ML estimates for known or invented materials (not simulated directly).

We ran ML-DFT (r2SCAN) on NGa<sub>4</sub> [P3<sub>1</sub>21] and found that its modulus of rigidity is 47 GPa.